a-In–Ge–Se–S (22 at.% In, 36 at.% Ge, 28 at.% Se and 14 at.% S) by ML-r²SCAN+rVV10 (remark: a learned potential made the glass) => Young's modulus 42 GPa
a-TeWNbO<sub>x</sub> (Te:W:Nb = 60:25:15) by ML-r²SCAN+rVV10 (remark: a learned potential made the glass) => Young's modulus 50 GPa
a-Si-Al-O-N (cation ratio Si:Al = 62:38, N/(N+O) = 0.31) by ML-r²SCAN+rVV10 (remark: a learned potential made the glass) => Young's modulus 144 GPa
amorphous Sb61B20Ge19 oxide by ML-r²SCAN+rVV10 (remark: a learned potential made the glass) => Young's modulus 59 GPa
Mo–Ti–W–B metallic glass (45 at.% Mo, 12 at.% Ti, 9 at.% W and 34 at.% B) by ML-DFT (r2SCAN) (remark: a learned potential made the glass; the modulus is about 15% above a fully relaxed glass's) => Young's modulus 245 GPa
a-PbSiO<sub>x</sub> (Pb:Si = 56:44) by ML-r²SCAN+rVV10 (remark: a learned potential made the glass) => Young's modulus 40 GPa
amorphous Si16Sb16Se68 by ML-r²SCAN+rVV10 (remark: a learned potential made the glass) => Young's modulus 15 GPa
a-Si<sub>0.855</sub>C<sub>0.108</sub>N<sub>0.036</sub>:H (17 at.% H, ρ = 1.908 g/cm³) by ML-r²SCAN+rVV10 (remark: a learned potential made the glass) => Young's modulus 76 GPa
a-Ag–Sb–Te (27 at.% Ag, 11 at.% Sb and 62 at.% Te) by ML-r²SCAN+rVV10 (remark: a learned potential made the glass) => Young's modulus 31 GPa
a-TiNbZrO<sub>x</sub> (Ti:Nb:Zr = 69:25:6) by ML-r²SCAN+rVV10 (remark: a learned potential made the glass) => Young's modulus 110 GPa
Ta–Cu–Ti metallic glass (67 at.% Ta, 28 at.% Cu and 5 at.% Ti) by ML-DFT (r2SCAN) (remark: a learned potential made the glass; the modulus is about 15% above a fully relaxed glass's) => Young's modulus 128 GPa
Al–Co metallic glass (77 at.% Al and 23 at.% Co, ρ = 2.413 g/cm³) by ML-r²SCAN+rVV10 (remark: a learned potential made the glass) => Young's modulus 141 GPa
amorphous Co76Hf10Nb8Zr6 by ML-DFT (r2SCAN) (remark: a learned potential made the glass; the modulus is about 15% above a fully relaxed glass's) => Young's modulus 142 GPa
a-Hf-La-Si-O-N (cation ratio Hf:La:Si = 74:17:9, N/(N+O) = 0.42) by ML-r²SCAN+rVV10 (remark: a learned potential made the glass) => Young's modulus 137 GPa
amorphous Hf62Ta29Ba9 oxide by ML-r²SCAN+rVV10 (remark: a learned potential made the glass) => Young's modulus 117 GPa
a-Ti-Si-O-N (cation ratio Ti:Si = 75:25, N/(N+O) = 0.72) by ML-r²SCAN+rVV10 (remark: a learned potential made the glass) => Young's modulus 170 GPa